# Neural-network predictions for materials that may not exist (not simulated directly)

According to ML-DFT-HSE06, amorphous Sb22Ge7Si10Se61 (remark: a learned potential made the glass) has a predicted gap without tail states of 2.24 eV.
According to ML-r2SCAN+rVV10 with HSE06 band edges, CuPN$_2$(110) covered by NdCd(110), fit 3 (remark: this method failed a lab check; 4f levels left out) has an electron barrier of 2.00 eV.
According to ML-r2SCAN, from the Fermi surface, MgZn2 [Fd-3m] has a mean plasma frequency of 6.60 eV.
At the ML-r2SCAN+U+rVV10 level, Ag3MnCl8 [C2/m] shows a predicted band gap of 0.00 eV.
According to ML-r2SCAN with HSE06's shift, amorphous boron tungsten silicon oxide (W/(B+W+Si) = 0.24, Si/(B+W+Si) = 0.21) (remark: a learned potential made the glass; this method failed a lab check) has a predicted Tauc gap of 4.64 eV.
At the ML-r2SCAN+rVV10 level, amorphous hafnium silicon zirconium yttrium oxide (Si/(Hf+Si+Zr+Y) = 0.21, Zr/(Hf+Si+Zr+Y) = 0.18, Y/(Hf+Si+Zr+Y) = 0.03) (remark: a learned potential made the glass) shows a density of 7.13 g/cm³.
According to ML-r2SCAN+rVV10, Ga7AlP8 [F-43m] has a shear modulus of 57 GPa.
At the ML-r2SCAN+U level, Ba$_4$Mn$_3$O$_{10}$ [P2$_1$/m] shows a hole mass of 12.9 m_e.
According to ML-r2SCAN with HSE06's shift, amorphous tin gallium zinc oxide (Ga/(Sn+Ga+Zn) = 0.23, Zn/(Sn+Ga+Zn) = 0.09) (remark: a learned potential made the glass; this method failed a lab check) has a predicted Tauc gap of 2.32 eV.
According to ML-r2SCAN+rVV10 with HSE06 band edges, Rh(111) on a La-terminated La$_2$SiO$_5$(010) substrate has an electron barrier of 2.87 eV.
At the ML-DFT-r2SCAN level, SrLaCuN2 [I4mm] shows a bulk modulus of 92 GPa.
According to ML-DFT-r2SCAN, Ge and Ni on each other's sites in Ni14Ge21P3Ir2 [Imm2] (charge: 0) has an energy to exchange two nearby atoms of 1.48 eV.
At the ML-r2SCAN+rVV10 level, 1L-ZrS$_3$ in contact with Co(10$\bar{1}$0) shows a unrelaxed work of separation of 3.31 J/m².
At the ML model of the study of adsorption in HSE06 (starting from r2SCAN's structures) level, the (11-20) surface of Sr3Ge3Te2Pd2O14 [R3m] shows an adsorption energy of H by HSE06 of -1.32 eV.
At the ML-r2SCAN with HSE06 band edges level, a film of CuZn on In$_2$AsP(001) (remark: this method failed a lab check) shows an electron barrier of 0.00 eV.
According to ML-r2SCAN+rVV10, a (001) slab of La$_3$Au$_4$Al$_7$ [C2/m] has a work function of 3.94 eV.